Machine-learning estimates, not calculations

interface between Ni(001) and fluorite-type NiSi2(110)
functional: ML-r2SCAN+rVV10
remark: this method has passed no lab check, and failed one on pairs that react
work of separation: 4.2 J/m^2

Pnma SrRuO3(100) on Fm-3m NiSi2(110)
functional: ML-r2SCAN+rVV10
work of separation: 2.4 J/m^2

Fm-3m Ir(110) on Pm-3m Sr3SnO(100)
functional: ML-r2SCAN+rVV10
work of separation: 3 J/m^2

Pd(001) on Ta-ended TaN(0001) (tungsten carbide structure)
functional: ML-r2SCAN+rVV10
remark: this method has passed no lab check, and failed one on pairs that react
work of separation: 5.9 J/m^2

ZrSi(001) (Cmcm) deposited on TaTe2(20-1) (C2/m)
functional: ML-r2SCAN+rVV10
work of separation: 1.1 J/m^2

interface between CoAl(110) and ζ-Fe2N-type Mo2C(110)
functional: ML-r2SCAN+rVV10
remark: this method has passed no lab check, and failed one on pairs that react
work of separation: 3.9 J/m^2

Ti2InN(0001) (P6_3/mmc) deposited on RbErO2(0001) (R-3m)
functional: ML-r2SCAN+rVV10
remark: this method failed a lab check: work of separation
work of separation: 0.4 J/m^2

P63/mmc RhTe(10-11) on Fm-3m Ir(111)
functional: ML-r2SCAN+rVV10
work of separation: 2.3 J/m^2

RbH(100) (Fm-3m) deposited on FeGa3(001) (P4_2/mnm)
functional: ML-r2SCAN+rVV10
work of separation: 1.1 J/m^2

P21/m Pt6Si5(001) on Fm-3m Li2Se(111)
functional: ML-r2SCAN+rVV10
remark: this method failed a lab check: work of separation
work of separation: 0.8 J/m^2

Tm(0001) (P6_3/mmc) deposited on YB2(10-11) (P6/mmm)
functional: ML-r2SCAN+rVV10
work of separation: 2.7 J/m^2

P63/mmc Ti3SiC2(0001) on Pm-3m K3OI(100)
functional: ML-r2SCAN+rVV10
remark: this method failed a lab check: work of separation
work of separation: 2.4 J/m^2

interface between Co(0001) and Nb-terminated 211 MAX-type Nb2AlC(0001)
functional: ML-r2SCAN+rVV10
remark: this method has passed no lab check, and failed one on pairs that react
work of separation: 5.2 J/m^2

I4/mcm Cr5B3(101) on Pmn21 Cu2MgSiS4(010)
functional: ML-r2SCAN+rVV10
remark: this method failed a lab check: work of separation
work of separation: 2.2 J/m^2

Cmc21 Mg2PN3(100) on F-43m AlAs(100)
functional: ML-r2SCAN+rVV10
work of separation: 1.3 J/m^2

FeAl3Si2(001) (Pbcn) deposited on LiZn(100) (Fd-3m)
functional: ML-r2SCAN+rVV10
work of separation: 2.3 J/m^2

TiRe(110) (Pm-3m) deposited on LaSn3(100) (Pm-3m)
functional: ML-r2SCAN+rVV10
work of separation: 3.2 J/m^2

NiS(11-20) (R3m) deposited on NaInSe2(10-14) (R-3m)
functional: ML-r2SCAN+rVV10
remark: this method failed a lab check: work of separation
work of separation: 0.4 J/m^2

V3Si(100) (Pm-3n) deposited on TiGa3(101) (I4/mmm)
functional: ML-r2SCAN+rVV10
work of separation: 3.6 J/m^2

Ba2Nb5O9(001) (P4/mmm) deposited on NiO(100) (Fm-3m)
functional: ML-r2SCAN+rVV10
remark: this method failed a lab check: work of separation
work of separation: 2.3 J/m^2

Cu(001) on HfO2(111) (baddeleyite structure)
functional: ML-r2SCAN+rVV10
remark: this method failed a lab check: a work of adhesion's change between two substrates
work of separation: 1.1 J/m^2

Pt2Si(100) (I4/mmm) deposited on TlBr(100) (Pm-3m)
functional: ML-r2SCAN+rVV10
remark: this method failed a lab check: work of separation
work of separation: 0.6 J/m^2

W(100) (Im-3m) deposited on CaI2(0001) (P-3m1)
functional: ML-r2SCAN+rVV10
remark: this method failed a lab check: work of separation
work of separation: 0.5 J/m^2

Ta5N6(0001) (P6_3/mcm) deposited on TaB2(0001) (P6/mmm)
functional: ML-r2SCAN+rVV10
work of separation: 3.5 J/m^2

PdCu3(100) (Pm-3m) deposited on CaF2(110) (Fm-3m)
functional: ML-r2SCAN+rVV10
remark: this method failed a lab check: work of separation
work of separation: 0.6 J/m^2

R-3m RbDyS2(11-20) on C2/m AlNbO4(001)
functional: ML-r2SCAN+rVV10
work of separation: 0.6 J/m^2

YMg(100) (Pm-3m) deposited on PrOI(001) (P4/nmm)
functional: ML-r2SCAN+rVV10
remark: this method failed a lab check: work of separation
work of separation: 0.5 J/m^2

Pt(111) (Fm-3m) deposited on Ru7B3(10-10) (P6_3mc)
functional: ML-r2SCAN+rVV10
work of separation: 4.2 J/m^2

HfC(100) (Fm-3m) deposited on Te(10-10) (P3_121)
functional: ML-r2SCAN+rVV10
remark: this method failed a lab check: work of separation
work of separation: 0.8 J/m^2

MnBi(10-10) (P6_3/mmc) deposited on LaPd3(111) (Pm-3m)
functional: ML-r2SCAN+rVV10
work of separation: 1.6 J/m^2

R-3m LiPb(11-20) on P6/mmm BaAg5(11-21)
functional: ML-r2SCAN+rVV10
work of separation: 1.1 J/m^2

NaBr(100) (Fm-3m) deposited on InGaO3(11-20) (P6_3/mmc)
functional: ML-r2SCAN+rVV10
work of separation: 0.9 J/m^2